Machine-learning estimates for possibly hypothetical materials (not first-principles results):

ML-r2SCAN with HSE06 band edges run on PtSi3P2 (space group P1), selenium substituting for phosphorus (remark: further charges may be stable) finished: (+/0) defect level above the top of the valence band = 0.97 eV
ML-r2SCAN with HSE06 band edges run on C13H22O2 (space group P21), W on H's site (remark: further charges may be stable) finished: (+/0) defect level above the top of the valence band = 2.70 eV
ML-HSE run on Cu2CdSiTe2S2 (space group Fmm2), Au on Cu's site (remark: further charges may be stable) finished: (+/0) defect level above the top of the valence band = 0.24 eV
ML-HSE run on lithium barium arsenide LiBaAs (space group P-6m2), germanium substituting for arsenic (remark: further charges may be stable) finished: (+/0) defect level above the top of the valence band = 0.17 eV
ML-HSE run on cadmium rhodium selenide CdRh2Se4 (space group Fd-3m), cadmium interstitial (remark: further charges may be stable) finished: (+/0) defect level above the top of the valence band = 1.01 eV
ML-DD-RSH-CAM run on ordered In0.25Al0.75N (space group P-43m), silicon substituting for aluminum (remark: further charges may be stable) finished: (+/0) defect level above the top of the valence band = 4.27 eV
ML-r2SCAN with HSE06 band edges run on Mg2ZnO3 (space group Cmc21), F on O's site (remark: further charges may be stable) finished: (+/0) defect level above the top of the valence band = 4.15 eV
ML-r2SCAN with HSE06 band edges run on cesium oxide CsO3 (space group P21/c), holmium substituting for oxygen (remark: further charges may be stable; 4f levels left out) finished: (+/0) defect level above the top of the valence band = 1.94 eV
ML-HSE run on CsRbAgAs (space group P21/m), Ca on Rb's site (remark: further charges may be stable) finished: (+/0) defect level above the top of the valence band = 1.60 eV
ML-r2SCAN with HSE06 band edges run on potassium vanadium oxide K2V4O11 (space group C2/m), potassium interstitial (remark: further charges may be stable) finished: (+/0) defect level above the top of the valence band = 2.79 eV
ML-HSE run on ordered Sr1.5Ca0.5Si (space group Ibam), strontium interstitial (remark: further charges may be stable) finished: (+/0) defect level above the top of the valence band = 0.71 eV
ML-HSE run on ruthenium germanide Ru2Ge3 (space group Pbcn), sulfur substituting for germanium (remark: further charges may be stable) finished: (+/0) defect level above the top of the valence band = 0.63 eV
ML-HSE run on Rb2MgZn2As3P3 (space group P1), phosphorus interstitial (remark: further charges may be stable) finished: (+/0) defect level above the top of the valence band = 0.54 eV
ML-DD-RSH-CAM run on Cd3(AsO4)2 (space group P21/c), molybdenum substituting for arsenic (remark: further charges may be stable) finished: (+/0) defect level above the top of the valence band = 4.97 eV
ML-HSE run on Al2NbO5 (space group P21/c), F on O's site (remark: further charges may be stable) finished: (+/0) defect level above the top of the valence band = 1.36 eV
ML-HSE run on Ca7NbTi4O17Br (space group Pc), missing bromine atom (remark: further charges may be stable) finished: (+/0) defect level above the top of the valence band = 3.62 eV
ML-HSE run on silver aluminum sulfide AgAlS2 (space group I-42d), aluminum on the sulfur site (remark: further charges may be stable) finished: (+/0) defect level above the top of the valence band = 1.78 eV
ML-DD-RSH-CAM run on triclinic Ag2Mo2O7, interstitial hydrogen atom (remark: further charges may be stable) finished: (+/0) defect level above the top of the valence band = 2.58 eV
ML-r2SCAN with HSE06 band edges run on K2Te (space group P42/mnm), interstitial K (remark: further charges may be stable) finished: (+/0) defect level above the top of the valence band = 2.59 eV
ML-HSE run on TlVO(SO4)2 (space group P212121), scandium substituting for oxygen (remark: further charges may be stable) finished: (+/0) defect level above the top of the valence band = 1.80 eV
ML-r2SCAN with HSE06 band edges run on MgZnSe2 (space group Pna21), Rh on Zn's site (remark: further charges may be stable) finished: (+/0) defect level above the top of the valence band = 0.81 eV
ML-r2SCAN with HSE06 band edges run on magnesium aluminum oxide MgAl2O4 (space group P21/c), aluminum on the magnesium site (remark: further charges may be stable) finished: (+/0) defect level above the top of the valence band = 5.88 eV
ML-r2SCAN with HSE06 band edges run on NH4AlGeO4 (space group I-4), oxygen interstitial (remark: further charges may be stable) finished: (+/0) defect level above the top of the valence band = 1.40 eV
ML-r2SCAN with HSE06 band edges run on lutetium titanium oxide Lu2Ti4O11 (space group C2/c), zirconium substituting for lutetium (remark: further charges may be stable) finished: (+/0) defect level above the top of the valence band = 4.17 eV
ML-HSE run on C4H6AgN3 (space group I-42d), silicon substituting for nitrogen (remark: further charges may be stable) finished: (+/0) defect level above the top of the valence band = 0.28 eV
ML-HSE run on Mg2GaSbN4 (space group Pmn21), carbon substituting for nitrogen (remark: further charges may be stable) finished: (+/0) defect level above the top of the valence band = 0.39 eV
ML-HSE run on ordered AgAlTe1.5S0.5 (space group C2), vanadium substituting for aluminum (remark: further charges may be stable) finished: (+/0) defect level above the top of the valence band = 0.01 eV
ML-HSE run on lithium beryllium phosphide LiBeP (space group P4/nmm), cobalt substituting for lithium (remark: further charges may be stable) finished: (+/0) defect level above the top of the valence band = 0.61 eV
ML-HSE run on strontium telluride SrTe (space group Fm-3m), fluorine substituting for tellurium (remark: further charges may be stable) finished: (+/0) defect level above the top of the valence band = 2.34 eV
ML-HSE run on scandium tungsten oxide Sc6WO12 (space group R-3), missing scandium atom (remark: further charges may be stable) finished: (+/0) defect level above the top of the valence band = 1.52 eV
ML-HSE run on TeSe5 (space group C2), chlorine substituting for selenium (remark: further charges may be stable) finished: (+/0) defect level above the top of the valence band = 0.67 eV
ML-HSE run on double perovskite Ba2TmNbO6, tungsten substituting for niobium (remark: further charges may be stable; 4f levels left out) finished: (+/0) defect level above the top of the valence band = 3.67 eV